Machine-learning estimates, not calculations

Within ML-predicted HSE06, an extra K atom between lattice sites and the As_Al substitutional defect side by side in wurtzite AlN (P63mc) (remark: shallow levels aren't counted) is found to have a ε(+2/+1) referenced to the valence band edge of 2.4 eV.
Within estimated HSE06, a complex of an interstitial Be atom and Ge on the Si sublattice at nearest-neighbour separation in α-quartz SiO2 (remark: shallow levels aren't counted) is found to have a +1/0 thermodynamic level (from VBM) of 4.68 eV.
Within estimated HSE06, As at a site normally held by O in the first coordination shell of one Be atom in an interstitial position in monoclinic HfO2 (P21/c) (remark: shallow levels aren't counted) is found to have a +3/+1 level, VBM-referenced of 1.86 eV.
Substitutional copper on the calcium sublattice paired with substitutional niobium on the calcium sublattice in α-CaF2 was studied in surrogate HSE06 (remark: shallow levels aren't counted), where its energy of the +1/0 transition above the valence band top equals 4.68 eV.
An oxygen atom at an interstitial site beside gold in place of one silicon atom in zinc-blende SiGe (F-43m) (an ordered alloy) was studied in ML-estimated HSE06 (remark: shallow levels aren't counted), where its ε(0/-1) − E_V equals 0.36 eV.
The Li interstitial directly beside a single W atom replacing La in hexagonal La2O3 (P-3m1) was studied in estimated HSE06 (remark: shallow levels aren't counted), where its position of the +3/+2 level above the VBM equals 2.87 eV.
Within estimated HSE06, Lu in place of one In atom next to the P vacancy in zinc-blende InP (remark: shallow levels aren't counted) is found to have a transition level above valence band (0/-1) of 1.09 eV.
Sb on Si's site next to vanadium (V, which isn't a vacancy) on C's site in 4H-SiC (P63mc) was studied in ML-predicted HSE06 (remark: shallow levels aren't counted), where its trap level Et − Ev (2+/+) equals 1.29 eV.
Within surrogate HSE06, C at a site normally held by Y directly beside substitutional F on the O site in bixbyite Y2O3 (remark: shallow levels aren't counted) is found to have a +2/0 level, VBM-referenced of 3.83 eV.
Within ML-predicted HSE06, the Be_In-Zn_In pair in bixbyite In2O3 (Ia-3) (remark: shallow levels aren't counted) is found to have a -1/-2 ionization level above the VBM of 1.73 eV.
The W_Al-C_i pair in theta-Al2O3 was studied in ML-estimated HSE06 (remark: shallow levels aren't counted), where its transition level above valence band (+1/0) equals 3.89 eV.
The complex formed by a vanadium interstitial and Al on the Ga site in gallium nitride was studied in ML-predicted HSE06 hybrid DFT (remark: shallow levels aren't counted), where its transition level ε(3+/2+) measured from the VBM equals 1.24 eV.
Within estimated HSE06, the V_P defect paired with substitutional Lu on the Ga site at nearest-neighbour distance in cubic GaP (remark: shallow levels aren't counted) is found to have a -2/-3 level relative to the VBM of 2.12 eV.
A complex of In at a Be site and Mg at a Be site in wurtzite BeO was studied in ML-predicted HSE06 (remark: shallow levels aren't counted), where its transition level above valence band (+1/-1) equals 7.11 eV.
Substitutional carbon on the oxygen sublattice paired with a fluorine atom occupying an oxygen site in quartz-type GeO2 was studied in ML-HSE06 (remark: shallow levels aren't counted), where its thermodynamic +4/+3 level above the valence band equals 0.18 eV.
A nearest-neighbor pair of interstitial Fe and a La atom occupying a Zr site in monoclinic ZrO2 was studied in ML-HSE06 (remark: shallow levels aren't counted), where its transition level above valence band (+3/+2) equals 0.35 eV.
The Pd_Si-Fe_i pair in diamond cubic Si (Fd-3m) was studied in ML-estimated HSE06 (remark: shallow levels aren't counted), where its 0/-1 level relative to the VBM equals 0.95 eV.
Within estimated HSE06, a vacancy on the Zr sublattice immediately neighbouring one W atom in place of a host Hf atom in Hf0.5Zr0.5O2 in hafnia's polar orthorhombic form, with Hf and Zr in alternate (001) planes (remark: shallow levels aren't counted) is found to have a transition level above valence band (-3/-4) of 4.31 eV.
Within ML-estimated HSE06, the C_O-V_Ga pair in β-Ga2O3 (remark: shallow levels aren't counted) is found to have a +5/+4 thermodynamic level (from VBM) of 1.5 eV.
Li on Mg's site next to Nb on Mg's site in rock-salt MgO was studied in ML-HSE06 (remark: shallow levels aren't counted), where its ε(0/-1) − E_V equals 5.81 eV.
The 1NN complex of Ge on the Sn sublattice with Ta at a site normally held by Sn in rutile SnO2 (P42/mnm) was studied in ML-HSE06 (remark: shallow levels aren't counted), where its energy of the +2/+1 transition above the valence band top equals 0.05 eV.
Within ML-HSE06, a nearest-neighbor pair of a Li interstitial and an extra, interstitial Li atom in zinc-blende GaAs (remark: shallow levels aren't counted) is found to have a ε(+2/0) referenced to the valence band edge of 1.26 eV.
A single W atom replacing B and substitutional C on the N site on neighbouring sites in BN (F-43m) was studied in ML-estimated HSE06 (remark: shallow levels aren't counted), where its ε(+1/0) − E_V equals 3.57 eV.
Within ML-HSE06, Cu on C's site next to Si on C's site in diamond (remark: shallow levels aren't counted) is found to have a transition level for -1/-2 relative to the VBM of 4.96 eV.